# Learned estimates of DFT results for real and hypothetical materials (not calculations)

When P2_13 FeSi(100) with a Fm-3m Pd(100) overlayer is calculated with ML-r2SCAN+rVV10 with HSE06 band edges (remark: this method failed a lab check), the n-type SBH is 0.82 eV.